# Learned estimates of DFT results for known or invented materials

[ML-r2SCAN with HSE06 band edges] GaN(101̄0) covered by Ti₂Pd₃ (remark: this method failed a lab check): Schottky barrier height for electrons = 0.60 eV
[ML-r2SCAN+rVV10] Ti(0001) coating on HfN(110) (remark: this method failed a lab check): work of separation = 4.57 J/m²